{"compound": "CuMg2Zn3", "space_group": "Cmm2, orthorhombic", "method": "ML-r²SCAN", "reflectance at 550 nm [%]": 77}
{"compound": "MgPd10V63", "space_group": "P-1, triclinic", "method": "ML-r²SCAN", "reflectance at 550 nm [%]": 58}
{"compound": "Nb10Ge7", "space_group": "C2/m", "method": "ML-r²SCAN", "reflectance at 550 nm [%]": 51}
{"compound": "La3AuS2", "space_group": "Immm", "method": "ML-r²SCAN+rVV10", "reflectance at 550 nm [%]": 31}
{"compound": "La4SnTe2S", "space_group": "P2/m", "method": "ML-r²SCAN+rVV10", "reflectance at 550 nm [%]": 29}
{"compound": "Li2Ge", "space_group": "I4/mcm", "method": "ML-r²SCAN", "reflectance at 550 nm [%]": 43}
{"compound": "La2RuCu2", "space_group": "C2/m", "method": "ML-r²SCAN", "reflectance at 550 nm [%]": 56}
{"compound": "Nb3NiRh2", "space_group": "P4/mmm, tetragonal", "method": "ML-r²SCAN", "reflectance at 550 nm [%]": 63}
{"compound": "MgNi6Sr", "space_group": "P4/mmm, tetragonal", "method": "ML-r²SCAN", "reflectance at 550 nm [%]": 60}
{"compound": "Ag3Ba2Ga", "space_group": "Pmm2, orthorhombic", "method": "ML-r²SCAN", "reflectance at 550 nm [%]": 59}
{"compound": "AsGa5Hf2Ni4Rh3", "space_group": "F-43m, cubic", "method": "ML-r²SCAN", "reflectance at 550 nm [%]": 49}
{"compound": "Ba8Ga2In", "space_group": "C2/m, monoclinic", "method": "ML-r²SCAN", "reflectance at 550 nm [%]": 53}
{"compound": "Hf5In8Ir3Pd3Sr3", "space_group": "Cm, monoclinic", "method": "ML-r²SCAN", "reflectance at 550 nm [%]": 51}
{"compound": "TaVGa", "space_group": "P-62m", "method": "ML-r²SCAN", "reflectance at 550 nm [%]": 56}
{"compound": "C3Ga3Zr10", "space_group": "P-62m, hexagonal", "method": "ML-r²SCAN", "reflectance at 550 nm [%]": 50}
{"compound": "Sc4Sn5Al", "space_group": "P4/mmm", "method": "ML-r²SCAN", "reflectance at 550 nm [%]": 55}
{"compound": "LiZn2Zr9", "space_group": "P4/mmm, tetragonal", "method": "ML-r²SCAN", "reflectance at 550 nm [%]": 59}
{"compound": "CuLa3N4Nb2", "space_group": "P-3m1, trigonal", "method": "ML-r²SCAN", "reflectance at 550 nm [%]": 45}
{"compound": "GeS2TeY4", "space_group": "P2/m, monoclinic", "method": "ML-r²SCAN", "reflectance at 550 nm [%]": 31}
{"compound": "InPdRh2", "space_group": "P4/mmm, tetragonal", "method": "ML-r²SCAN", "reflectance at 550 nm [%]": 63}
{"compound": "Sn2Cu2Co15", "space_group": "P1", "method": "ML-r²SCAN", "reflectance at 550 nm [%]": 61}
{"compound": "AuCa2Zn", "space_group": "P21/m, monoclinic", "method": "ML-r²SCAN", "reflectance at 550 nm [%]": 65}
{"compound": "BaPd2SnZn", "space_group": "Imm2, orthorhombic", "method": "ML-r²SCAN", "reflectance at 550 nm [%]": 57}
{"compound": "Ir5NiZn2", "space_group": "Pbam", "method": "ML-r²SCAN", "reflectance at 550 nm [%]": 70}